| Compound | Functional | Work of separation without relaxation [J m-2] |
|---|---|---|
| monolayer antimonene on TiC(100) | ML-r2SCAN+rVV10 | 0.6 |
| monolayer PdS2 on Mg(0001) | ML-r2SCAN+rVV10 | 3.0 |
| TiC(100)/1L SnSe$_{2}$ junction | ML-r2SCAN+rVV10 | 0.6 |
| Cd(0001)/1L PtS$_{2}$ junction | ML-r2SCAN+rVV10 | 0.6 |
| Au(110)/1L ZrSe$_{3}$ junction | ML-r2SCAN+rVV10 | 1.1 |
| Td-MoTe$_{2}$/1L WSi$_{2}$N$_{4}$ junction | ML-r2SCAN+rVV10 | 0.3 |
| TiSe$_{2}$/1L WS$_{2}$ junction | ML-r2SCAN+rVV10 | 0.3 |
| PdTe$_{2}$/1L MoS$_{2}$ junction | ML-r2SCAN+rVV10 | 0.3 |
| RuO$_{2}$(110)/1L SnSe$_{2}$ junction | ML-r2SCAN+rVV10 | 0.4 |
| Mo(111)/1L WS$_{2}$ junction | ML-r2SCAN+rVV10 | 1.6 |
| monolayer ZrNCl on Bi(01-12) | ML-r2SCAN+rVV10 | 0.3 |
| Cu(111)/1L ZrS$_{2}$ junction | ML-r2SCAN+rVV10 | 1.2 |